1. C₄H₁₀BaN₈O₆ (space group P1̄): ML-r2SCAN+rVV10 shear modulus of elasticity 10.7 GPa